| crystal | symmetry | system | theory | remark | result |
|---|---|---|---|---|---|
| Ca18MgO27Sr8 | No. 166 | - | ML-r²SCAN | - | electronic contribution to the dielectric constant from r2SCAN 3.44 |
| amorphous SbS (atomic ratio Sb:S = 35:65) | - | - | ML-HSE | a learned potential made the glass | estimated band gap (tail states excluded) 2.09 eV |
| Bi2Ca2TeZr | No. 194 | (10-16) facet | ML-r²SCAN | - | vacuum work function 3.57 eV |
| Dy2MgRh | No. 225 | (211) facet | ML-r²SCAN | - | vacuum work function 3.14 eV |
| KN3Ti2 | No. 36 | K-site Ba (Ba_K), growth conditions giving the lowest defect formation energy | ML-r²SCAN with HSE06 band edges | further charges may be stable | midgap formation energy -0.67 eV |
| TiRhSi | Pnma | - | ML-r²SCAN | - | shear modulus G 95 GPa |
| Cd(0001) on LiGaO2(100) (β-NaFeO2 structure) | - | - | ML-r²SCAN+rVV10 with HSE06 band edges | - | n-SBH 1.74 eV |
| a-SiO2/(Sr,Ce)O_x/a-HfO2 (Sr:Ce = 75:25 in the interlayer) | - | - | ML-r²SCAN | a learned potential made the glass; this method failed a lab check; the HfO2 is largely crystalline | ΔV_th -0.912 V |